## Ge2 Mn1 Se4 (I-42m, #121)
ML-r2SCAN and PBEsol+U results
largest shear d: 10.4 pC/N